Machine-learning estimates, not calculations

Sb(0001)–YF3(111) interface by surrogate r2SCAN+rVV10 (remark: this method failed a lab check: a work of adhesion's change between two substrates) => interfacial work of separation 0.28 J m⁻²
tetragonal CuAu(001) on top of hexagonal BaAgSb(0001) by surrogate r2SCAN+rVV10 (remark: this method failed a lab check: work of separation) => interfacial work of separation 0.84 J m⁻²
Nb(110)–MgF2(100) interface by surrogate r2SCAN+rVV10 (remark: this method failed a lab check: a work of adhesion's change between two substrates) => interfacial work of separation 0.65 J m⁻²
orthorhombic Mo2C(010) on top of β-W(110) by surrogate r2SCAN+rVV10 => interfacial work of separation 5.57 J m⁻²